Approximate values: calculated results with some random noise added.

For interstitial Sb (Sb_i) diffusion in Sc2O3 (Ia-3, cubic, bixbyite, 1+ charge state), the migration energy (Em) for three-dimensional transport expected from approximate HSE06 is 2.44 eV.
In the case of migration of the In_C–V_C pair in C (Fd-3m, cubic, diamond-cubic, 1+ charge state) (remark: At the highest saddle the closed shell isn't the lowest electronic state), the migration energy (Em) for three-dimensional transport from approximate r2SCAN is about 10.75 eV.
This section concerns migration of the In_Co–V_Co pair in CoSi2 (Fm-3m, cubic, fluorite-type), whose migration energy (Em) for three-dimensional transport in approximate r2SCAN is 3.17 eV.
For reference, the approximate HSE06 migration energy (Em) for three-dimensional transport for migration of the S_N–V_N pair in BN (P6_3/mmc, hexagonal, hexagonal, 2+ charge state) (remark: The guest and the vacancy have formal charges of one sign, so they may repel, and be kept together only by the definition; At the highest saddle the closed shell isn't the lowest electronic state) is about 5.79 eV.
Estimated migration energy (Em) for three-dimensional transport for interstitial Hf (Hf_i) diffusion in ZnS (F-43m, cubic, zinc-blende, 2+ charge state) (approximate r2SCAN): about 0.64 eV.
Next is interstitial In (In_i) diffusion in ZrSiO4 (I4_1/amd, tetragonal, zircon-type, 3+ charge state), where approximate HSE06 puts the E_mig along [0 0 1] at 0.60 eV.
Going by approximate r2SCAN, the migration energy (Em) for three-dimensional transport for interstitial Mo (Mo_i) diffusion in CaF2 (Fm-3m, cubic, fluorite-type, 2+ charge state) (remark: r2SCAN's barrier changed by -0.50 eV from the smaller supercell to the larger, so it may not be converged in the cell's size; The program warned of excitonic_instability at the lowest form or on the highest hop, so an electronic state may not be the lowest; At the highest saddle the closed shell isn't the lowest electronic state; If the spin changes on the way, to 2 unpaired electrons, the barrier in r2SCAN in the smaller cell could be as low as 3.77 eV; If the spin changes on the way, to 4 unpaired electrons, the barrier in r2SCAN could be as low as 2.74 eV; If the spin changes on the way, to 4 unpaired electrons, the barrier in HSE06 could be as low as 2.74 eV) should be 4.17 eV.
System: In migration by the vacancy mechanism in CdTe (F-43m, zinc-blende, on Cd's site, paired with a vacancy of Cd, charge -1); functional: approximate HSE06; migration energy (Em) for three-dimensional transport: 2.0 eV.
The approximate r2SCAN number for the migration energy in the (0 0 1) plane of interstitial S (S_i) diffusion in SnO (P4/nmm, tetragonal, tetragonal, neutral charge state) is about 0.64 eV.
Question: For Sb migration by the interstitial mechanism in Cu2O (Pn-3m, cuprite, charge +1) (remark: The lowest form's or the saddle's largest moves, in the smaller cell and then in HSE06, add up to over 0.8 Å, so HSE06's value is less sure; In HSE06, in the smaller cell, the end of a hop relaxed to below the form that HSE06's barrier counts from, so that barrier may be too low by about 0.2 eV), what is the migration energy (Em) for three-dimensional transport in approximate r2SCAN? Answer: about 0.78 eV.
The entry for migration of the Fe_Al–V_Al pair in AlAs (F-43m, cubic, zinc-blende, 3- charge state, unpaired electrons: 5) records the approximate r2SCAN migration energy (Em) for three-dimensional transport as 1.4 eV.
The approximate r2SCAN number for the E_mig along [0 1 0] of Be migration by the interstitial mechanism in Al2O3 (C2/m, θ-phase, charge +2) is about 1.06 eV.
Within approximate r2SCAN, the migration energy (Em) for three-dimensional transport for interstitial N (N_i) diffusion in GaSb (F-43m, cubic, zinc-blende, 1- charge state) (remark: r2SCAN's barrier changed by -0.35 eV from the smaller supercell to the larger, so it may not be converged in the cell's size; The final single points moved r2SCAN's barrier by +0.31 eV, so it depends on the k-points, or on which electronic state a run finds) comes to about 0.9 eV.
The table lists the approximate r2SCAN migration energy (Em) for three-dimensional transport for interstitial Pt (Pt_i) diffusion in MgO (Fm-3m, cubic, rock-salt, 2+ charge state) as about 0.9 eV.
According to approximate HSE06, the migration energy (Em) for three-dimensional transport for Fe migration by the interstitial mechanism in AlAs (F-43m, zinc-blende, charge +1, unpaired electrons: 3) equals about 0.77 eV.
Next is Ni migration by the interstitial mechanism in InP (F-43m, zinc-blende, charge 0), where approximate HSE06 puts the migration energy (Em) for three-dimensional transport at 0.77 eV.
